Surrogate-model predictions

Formula  Symmetry  Case  Theory  Result
c-In2O3  -  N on O's site next to S on O's site  ML-HSE06  binding energy at E_F = mid-gap 1.3 eV
wurtzite GaN  -  nearest-neighbor pair of an extra, interstitial N atom and a Te atom occupying a N site  estimated HSE06  binding energy at E_F = mid-gap -0.75 eV
wurtzite AlN  -  Ta_Al substitution next to a nitrogen interstitial  ML-HSE06  binding energy associated with Ta_Al(-1) + N_i(-1) → Ta_Al–N_i(-2) 2.98 eV
Al2O3  R-3c  interstitial Se atom in charge state 0, corundum  surrogate r2SCAN  migration enthalpy 1.57 eV